Estimates, from a fitted model

# ML-estimated out-of-plane lattice constant [Å]; ML-estimated heat conductivity [W/m·K]; ML-estimated Debye characteristic temperature [kelvin]; ML-estimated bulk modulus [GPa]
LaAg0.9Au0.1Sb2 (space group P4/nmm): 11.38 20.6 252 71
GaTiCo (space group P-62m): 3.592 8.0 421 149
Al0.3Ag0.05LiCo0.45Ni0.2O2 (space group R-3m): 20.21 4.41 628 146
DyFe9Ge4 (space group I4/mcm): 7.00 7.5 389 149
Sr2YMn3O8 (space group P4/mmm): 9.07 2.75 483 135
MnCu2F6 (space group P42/mnm): 5.92 3.26 346 72
Nd3AgSnSe7 (space group P63): 5.90 0.69 217 55
EuCdSn (space group P-62m): 6.64 1.80 198 42.7